Machine-learning estimates for materials that may not exist (not first-principles results).

Calculations on Ta5P6 [Cmmm] with ML-DFT (r2SCAN) (remark: without LO-TO splitting) yield a highest optical phonon frequency at Γ of 441 cm^-1.
With ML-r²SCAN+rVV10, we obtain for C14H24Nb2O16Se2 [P-1] a mh* of 9.3 m_e.
With ML-hybrid DFT (HSE06), we obtain for a (100)-oriented Er(NH2CrO3)3·H2O surface [P-1] (from the bulk band edges) (remark: 4f levels left out) an IP of 7.60 eV.
Calculations on the Ba_La + La_Ba antisite pair in BaLaO3 [C2/m] (charge: 0) with ML-DFT (r2SCAN) yield a swap energy ΔE_swap for two nearby atoms of 0.88 eV.
With ML-DFT (r2SCAN), we obtain for a (111)-oriented Sr2AlGe2 surface [C2/m] an electron work function of 2.54 eV.
Calculations on ordered Ba0.5Ca0.5S [P4/mmm] with ML-HSE06+D3 yield an εs of 16.5.
Calculations on P in dilute solid solution in body-centered cubic niobium with ML-DFT (r2SCAN) yield a solution energy E_sol (elemental solute reference) of -1.41 eV.
Calculations on monolayer WSSe (S side down) on Sb(01-12) with ML-r²SCAN+rVV10 with HSE06 band edges (remark: this method failed a lab check) yield an n-type barrier height of 0.38 eV.
Calculations on Co in dilute solid solution in Bi (bismuth) [R-3m] with ML-r²SCAN+rVV10 yield a solution energy E_sol (elemental solute reference) of 2.28 eV.
Calculations on Al3Sc on amorphous SiO2 with ML-DFT (r2SCAN) (remark: a learned potential made the glass) yield an unrelaxed work of separation of 1.31 J m⁻².
Calculations on a-Si0.64La0.36O1.82 with ML-r²SCAN+rVV10 (remark: a learned potential made the glass) yield a Young modulus of 72 GPa.
With ML-r²SCAN+rVV10, we obtain for a (11-20)-oriented NaNb6Te8 surface [P-3] an electron work function of 4.34 eV.
Calculations on ZnTiO3 [Pna21] with ML-DFT (r2SCAN) (remark: without LO-TO splitting) yield a highest optical phonon frequency at Γ of 808 cm^-1.
Calculations on monolayer arsenene on an Au(111) electrode with ML-r²SCAN+rVV10 yield an unrelaxed work of separation W_sep of 0.85 J m⁻².
With ML-r²SCAN and r²SCAN+rVV10, we obtain for SrAg2Sn10Te2S17 [C2] an electronic part of the relative permittivity (εel) of 9.2.
With ML-r²SCAN+rVV10, we obtain for a-B0.91P0.06Sc0.03Ox (remark: a learned potential made the glass) a Young modulus of 35.6 GPa.